- SrCdO2(100) surface (No. 227): ML-r²SCAN E_vac − E_VBM 4.18 eV
- Sr2TaZn2Ag2Pd (No. 63): ML-r²SCAN plasma energy 2.92 eV
- Zr3NiB5 (Cmcm): ML-r²SCAN resistivity ρ at 300 K 23.5 μΩ-cm
- Li2CdH4 (No. 164): ML-r²SCAN ε_inf 3.79
- LaCuHf2N4 (No. 63), Zr-on-La substitution (Zr(La)): ML-HSE (remark: further charges may be stable) acceptor ionization energy (0/−1) 1.11 eV
- Ag2NiGaF7 (No. 74): ML-HSE ε_inf 2.47
- MgSnP2O7 (P-1): ML-r²SCAN (remark: without LO-TO splitting) ω_max(Γ) 1201 cm^-1
- MgZn4S5 (P3m1): ML-r²SCAN bulk modulus 74 GPa
- Ac3Ge2C12 (No. 164): ML-r²SCAN plasma energy 4.46 eV
- Hf4Al3 (No. 191), Al/Hf site exchange, charge: 0: ML-r²SCAN E_f (close antisite pair) 2.80 eV
- AlN(0001) covered by Sn: ML-r2SCAN with HSE06 band edges (remark: this method failed a lab check) Schottky barrier to the conduction band 2.10 eV
- crystalline BeNi on amorphous Al2O3: ML-r²SCAN (remark: a learned potential made the glass) unrelaxed work of separation 2.28 J m-2
- Pbcm CaNb2O4(100) on Fm-3m GeTe(100): ML-r2SCAN+rVV10 with HSE06 band edges valence band offset (CaNb2O4 relative to GeTe) -0.12 eV
- La3Pd4P4 (No. 71): ML-r²SCAN formation energy -1.26 eV per atom
- junction between GaAs0.6875Sb0.3125 and In0.125Ga0.875As grown on In0.3125Ga0.6875As0.9375P0.0625(001): ML-HSE06+SOC (remark: this method failed a lab check) valence band offset (GaAs0.6875Sb0.3125 relative to In0.125Ga0.875As) 0.28 eV
- a-Si27.3Sc10.1O48.2N14.4: an ML model of a learned potential density ρ 2.79 g cm⁻³
- CaGe3S4(110) surface (No. 6), from the bulk band edges: ML-HSE E_vac − E_VBM 4.84 eV
- CrSe3 homobilayer: ML-r2SCAN+rVV10 (remark: this method failed a lab check) separation energy per unit area 0.367 J m-2
- Sr(ClO3)2 (No. 43): ML-r²SCAN formation energy -0.82 eV per atom
- a-Al2O3–Au3Cr interface: ML-r²SCAN (remark: a learned potential made the glass) unrelaxed work of separation 0.99 J m-2
- junction between In0.875Al0.125As0.125P0.875 and In0.0625Al0.75Ga0.1875As grown on GaAs(001): ML-HSE06+SOC (remark: this method failed a lab check) conduction band offset (In0.0625Al0.75Ga0.1875As relative to In0.875Al0.125As0.125P0.875) 0.30 eV
- monoclinic BaTi2O5(10-1)/cubic Ge(110) stack: ML-r2SCAN+rVV10 with HSE06 band edges valence band offset (BaTi2O5 relative to Ge) -3.28 eV
- Ba3Ti2VSn5Mo (No. 216): ML-r²SCAN plasma energy 1.41 eV
- Ba3GaN3 (No. 92): ML-HSE06, on the structure from r2SCAN high-frequency dielectric constant (HSE06) 6.14
- ordered Ta2.5Nb0.5Ir2PtAl2Sb (No. 21): ML-HSE predicted bandgap energy 1.05 eV
- Sr5Ti4Al6CuNi5(100) surface (No. 15): ML-RPBE ΔE_ads(HCOO) at the RPBE level -3.13 eV
- B8Mn8O27 (No. 2), neutral O vacancy (V(O)), oxygen-rich environment: ML-r²SCAN E_f 1.93 eV
- LiRh31 (No. 221): ML-r²SCAN shear modulus 150 GPa
- MgWAs2O8 (No. 14): ML-r²SCAN shear modulus 39.3 GPa
- MoSe2 monolayer contacted by RuO2(110): ML-r2SCAN+rVV10 unrelaxed work of separation W_sep 0.42 J m-2
- Ca3BeTe4 (P4/mmm), (110) surface, from the bulk band edges: ML-r2SCAN+rVV10 E_vac − E_VBM 4.56 eV
- Mn5Rh6As (Immm): ML-r²SCAN shear modulus 91 GPa